Estimates, from a fitted model

Columns: ML-estimated bandgap [electron volts]; ML-estimated total thermal conductivity [W m⁻¹ K⁻¹]
I$_{3}$NiRb 1.48 0.67
Bi$_{2}$Br$_{2}$O$_{11}$Te 3.36 1.07
BaCsSe$_{3}$Y 2.96 1.25
AsCsGe 0.88 1.21
HfSiTe4 0.79 1.08
Ga1.65Cu0.16Se2.84 1.89 2.28
GeOS 3.98 6.2
Ca$_{5}$O$_{15}$Ta$_{4}$ 4.47 1.84
H$_{2}$CO$_{3}$ 7.69 2.60
Al₆CaBaO₁₁ 6.46 3.14
H$_{9}$MnNa$_{2}$ 3.38 2.68
Ca$_{3}$HfIn$_{6}$Se$_{18}$Zr$_{2}$ 1.45 0.71
BiI$_{0.2}$F$_{0.8}$ 0.59 10.7
BaO$_{11}$Sb$_{2}$V$_{2}$ 2.38 2.67
Sn$_{0.47}$Ge$_{0.53}$Se 0.95 0.96
ErOBr$_{0.72}$I$_{0.28}$ (P4/nmm, #129) 4.87 2.77
Ba$_{2}$NiSnTe$_{4}$ 0.38 0.61
F$_{30}$Fe$_{3}$GaY$_{6}$ 4.49 2.56
Sr$_{1.5}$La$_{0.5}$FeSbO$_{6}$ 2.08 3.06
Al4Zn2SnO10 5.29 4.48
Se$_{12}$Si$_{3}$Tb$_{4}$ 1.94 1.11
SrEr2S4 2.98 1.99
Li$_{3}$S$_{4}$V 2.18 3.16
Ga0.26In0.74As0.92Sb0.08 0.49 5.9
CsS$_{4}$SiY 3.76 1.11
Ge$_{0.65}$Sn$_{0.35}$S 1.38 1.01
Cd0.96Zn0.04Te 1.52 3.36
Sm3BS1.2Se1.8O3 2.30 2.00
Sc4(SeS)3 (Pnma) 1.73 2.98
Sc2Se3 1.52 2.88
Sr2LuTaO6 4.67 2.91
EuMoN$_{3}$ 1.07 8.4